Estimates, from a fitted model

ML-estimated bandgap [electron volts]
CuAlBr3.99Cl0.01: 4.36
RbBiTe2: 0.58
Ca0.25Sr0.75Al4O7 (C2/c): 6.27
Be0.77Zn0.23O: 7.11
Er0.96In0.04NbO4: 4.84
SiSb0.97S0.03: 1.21
Eu2ClN: 1.21
CsTb2LiSe4: 2.60
SnMo2S8 (Pmn2_1, orthorhombic): 1.68
Tl2SnTe3: 0.34
Cu2InTaO6: 2.41
Hf2LiO12P3: 6.69
Ca9Zr3Si2S19: 2.59
SrBi2Se4 (Fddd, orthorhombic): 0.63
K10Mg4Ge4Te17: 1.34
CdGa4As4O: 1.17
K2Ga3AgSe6: 1.94
CsCu1.75Ag0.25TeS6: 1.77
Zn0.1Fe0.9Se: 0.97
Ca3Ti1.63Nb0.37O7: 3.59
Sr2MoO5: 3.51
V2CuInS10: 1.19
Cs4Pt(MnI4)3: 1.88
CdYClO2: 4.10
EuZnS2: 2.23
Nd2Ti2S6.3Se0.7: 0.64
CuZn2GaSe4: 1.78
Al(AgTe)3: 1.37
Tl0.9Rb0.1GaO2: 3.16
GaGe: 0.72
KCeMn6Si3Se14: 1.69
SrMnS3: 1.35